These calculated values have been blurred a little, so none is exact.

Approximate HSE | the N<sub>O</sub>-F<sub>O</sub> complex in α-quartz germanium dioxide (remark: F_O–N_O(0) has rearranged away from the named sites) | association energy (neutral pair from neutral constituents, > 0 is attractive) | 3.45 eV
At the approximate r2SCAN (Ansatz, on a learned potential's structure, coarse mesh) level, the grain boundary segregation energy per defect for a Σ27(115) grain boundary in Rh with Cl in hole 1 and O in hole 3 and Si for its tight atom is about -1.41 eV.
The approximate HSE functional places the ΔE (main interface site → interstitial site in Ge interior) for Br as an interstitial at the interface of Ge on Si(110) (1.59×10¹⁴ per cm²) (remark: another sort of site lies lower) at 0.04 eV.
The short answer is that the approximate r²SCAN interfacial segregation energy relative to bulk Si<sub>0.5</sub>Ge<sub>0.5</sub> for Te in place of Ge or Si at the interface of Si0.5Ge0.5 on Si(111) (0.65×10¹⁴ per cm²) (remark: the alloy is an ordered stand-in) is about 0.0 eV.
Turning to Mo0.25W0.75S2 on ZrS2, the approximate r2SCAN+rVV10 with HSE06 band edges conduction band offset ΔE<sub>c</sub> (positive if lower in ZrS<sub>2</sub>) amounts to 0.94 eV.
Q: What is the approximate r²SCAN energy of the lowest-lying structure found with net charge -1 and pair distance 3.23 Å, referenced to the closest pair for the C<sub>N</sub>-Al<sub>Ga</sub> complex in gallium nitride? A: about -0.29 eV.
Approximate r²SCAN | Pd in W at 400 K | free energy of solute segregation to grain boundaries | -1.4 eV
Based on approximate HSE06+SOC, the segregation energy ΔE<sub>seg</sub> vs. bulk for B for Ge in the film (site 11, with 6 Ti and 2 Si as neighbours) at a contact of amorphous Ti0.50(Si,Ge)0.50 on Si0.5Ge0.5, sample 10 is estimated at -0.70 eV.
In the case of Al_Ge or Al_Si at the interface between Si and the Si<sub>0.75</sub>Ge<sub>0.25</sub>(001) substrate (1.66×10¹⁴ cm⁻²) (remark: the alloy is an ordered stand-in), the relative energy (Si site in the 2nd atomic layer of Si<sub>0.75</sub>Ge<sub>0.25</sub> vs. main interface site) from approximate HSE is about 0.0 eV.
For the E(impurity at interface) − E(impurity in bulk Ge) of Zn in place of Ge or Si at the interface of Ge on Si(001) (0.84×10¹⁴ per cm²), approximate r²SCAN yields 0.11 eV.
Density functional theory with approximate r²SCAN puts the interfacial segregation energy relative to bulk In<sub>0.25</sub>Ga<sub>0.75</sub>As for Ga- or In-site Sc at the In<sub>0.25</sub>Ga<sub>0.75</sub>As-on-GaAs(001) interface (0.78×10¹⁴ cm⁻²) at 0.0 eV.
Note on interstitial beryllium diffusion in hexagonal boron nitride (P6<sub>3</sub>/mmc, 2+ charge state): (0 0 1) in-plane migration barrier with approximate r²SCAN is 0.12 eV.
If you need the segregation energy ΔE<sub>seg</sub> vs. bulk for a substitutional gallium impurity at the a-Ti<sub>0.50</sub>(Si,Ge)0.50-on-Si<sub>0.5</sub>Ge<sub>0.5</sub> contact (sample 17, atomic plane 3, Si site 1, first shell of 3 Ge and 1 Si), approximate r2SCAN (VASP, relaxed, force limit: 0.01) gives about -0.06 eV.
With approximate HSE, the metastable (+2/+1) defect level below the bottom of the conduction band for the V<sub>As</sub>-S<sub>As</sub> complex in gallium arsenide (remark: S_As–v_As can rearrange into a lower defect) is about 0.4 eV.
The approximate PBE0 result for the (-2/-3) defect level above the top of the valence band of N on O's site next to Sr on Hf's site in HfO2 (Pca21) is about 3.13 eV.
The approximate r2SCAN+rVV10 with HSE06 band edges value of the conduction band offset ΔE<sub>c</sub> (positive if lower in arsenene) for monolayer WTeS stacked on monolayer arsenene is about -0.2 eV.
With exchange and correlation described by approximate HSE, the association energy (neutral pair from neutral constituents, > 0 is attractive) for the Sn<sub>In</sub>-Li<sub>Zn</sub> complex in IGZO (P2/m, ordered alloy) is about 2.81 eV.
